Q: What does ML-r2SCAN+rVV10 give for the Ru(0001)/Mo2B(101) (CuAl2 type) interface (remark: this method failed a lab check)?
A: The reversible work per unit area to separate the interface into two free surfaces is 5.2 J m-2.